| formula | space group | case | functional | remark | result |
|---|---|---|---|---|---|
| KLi2YP2 | P-3m1 | - | ML-HSE | - | estimated band gap E$_g$ 1.3 eV |
| a-HfO$_2$–Nb$_2$O$_5$–La$_2$O$_3$ (78 mol% HfO$_2$, 16.5 mol% Nb$_2$O$_5$, 5.5 mol% La$_2$O$_3$) | - | - | ML-r2SCAN+rVV10 | a learned potential made the glass | density (d) 7.7 g/cm³ |
| cubic scandium oxide | Ia$\bar{3}$ | $\mathrm{N_{O}}$ | ML-PBE0 | further charges may be stable | acceptor ionization energy (0/-1) 2.6 eV |
| monoclinic V$_2$W$_2$O$_9$ | P2$_1$/c | vanadium-on-W antisite | ML-HSE | further charges may be stable | (+1/0) level relative to the valence band maximum 0.3 eV |
| monolayer WSSe (S side down) on Ag(110) | - | - | ML-r2SCAN+rVV10 with HSE06 band edges | this method failed a lab check | Schottky barrier Φ$_n$ 0.3 eV |
| trigonal Hf$_3$P$_4$ | P$\bar{3}$m1 | - | ML-r2SCAN+rVV10 | - | plasma frequency 2.6 eV |
| a-Ta$_2$O$_5$–BaO (69.5 mol% Ta$_2$O$_5$, 30.5 mol% BaO) | - | - | ML-r2SCAN+rVV10 | a learned potential made the glass | formation energy per atom -3.1 eV atom⁻¹ |
| Rh(111)/rock salt-structured KCl(001) interface | - | - | ML-r2SCAN+rVV10 | this method failed a lab check | work of interfacial separation per unit area 0.5 J/m² |
| trigonal Tl$_2$SeI$_2$Br$_4$ | P312 | - | ML-HSE | - | estimated band gap E$_g$ 2.1 eV |
| I-42m Ag2BaGeS4(110) on I4/mmm K2HgO2(001), fit 2 | - | - | ML-r2SCAN+rVV10 with HSE06 band edges | - | valence-band edge of Ag$_2$BaGeS$_4$ above that of K$_2$HgO$_2$ 1.1 eV |
| TiN2Al10 | Cmcm | - | ML-r²SCAN | - | E$_{form}$ -0.4 eV atom⁻¹ |
| tetragonal KZnSbP$_4$ | P$\bar{4}$2$_1$m | - | ML-r²SCAN | - | isotropic average of the lattice thermal conductivity tensor at 300 K without isotopic disorder (phonon Boltzmann equation, r2SCAN meta-GGA) 1.9 W m⁻¹ K⁻¹ |